Surrogate-model predictions

crystal & space group & case & theory & long-range migration barrier [eV] \\
\hline
Y3Al5O12 & Ia-3d & migration of interstitial Ta, garnet, charge +1 & ML-estimated r2SCAN & 1.27 \\